compound & symmetry & case & method & remark & result \\
\hline
Ba2Cl15O32 & R-3 & (01-12) surface & ML-DFT (r2SCAN) & - & workfunction 6.21 eV \\
Ru(10$\bar{1}$1)/1L-Bi$_{2}$Te$_{3}$ contact & - & - & ML-r2SCAN+rVV10 with HSE06 band edges & this method failed a lab check & electron injection barrier -0.60 eV \\
melt-quenched amorphous Al$_{2}$O$_{3}$–SiO$_{2}$–B$_{2}$O$_{3}$–SrO (41.7 mol% Al$_{2}$O$_{3}$, 36.2 mol% SiO$_{2}$, 15.7 mol% B$_{2}$O$_{3}$, 6.3 mol% SrO) & - & - & ML-DFT (r2SCAN) & a learned potential made the glass & static k value 6.26 \\
TiCu on InAlAs2(001) & - & - & ML-DFT (r2SCAN) & - & specific interfacial energy -0.12 J/m² \\
CrSn$_{3}$I$_{5}$Cl$_{4}$ & P$\bar{3}$ & - & ML-DFT (r2SCAN) & - & incompressibility 8.3 GPa \\
melt-quenched amorphous SiO$_{2}$-MgO-B$_{2}$O$_{3}$ (molar ratio 85.4:10.4:4.2) & - & - & ML-DFT (r2SCAN) & a learned potential made the glass & static k value 4.25 \\
Rb$_{10}$YSi$_{2}$As$_{4}$Pt$_{4}$ & Pm & V$_{Pt}$[0], Pt-rich & ML-DFT (r2SCAN) & - & energy of formation 1.41 eV \\
MnAlBO$_{5}$ & P312 & Al$_{Mn}$ & ML-r2SCAN with HSE06 band edges & further charges may be stable & acceptor ionization energy (1−/0) 1.15 eV \\
Fe3Ba on amorphous ZrO2 & - & - & ML-DFT (r2SCAN) & a learned potential made the glass; this method failed a lab check & metal gate effective work function 3.56 eV \\
Ge$_{5}$Si$_{11}$ & Cm & Mg$_{Ge}$ & ML-r2SCAN with HSE06 band edges & further charges may be stable & acceptor ionization energy (1−/0) 0.14 eV \\
W$_{5}$La$_{3}$N$_{8}$ & R$\bar{3}$m & - & ML-DFT (r2SCAN) & without LO-TO splitting & ω$_{max}$(Γ) 703 cm^-1 \\
Ta$_{2}$C/Si(001) contact, with Ir segregated at the interface & - & - & ML-DFT (r2SCAN) & - & specific interfacial energy 0.85 J/m² \\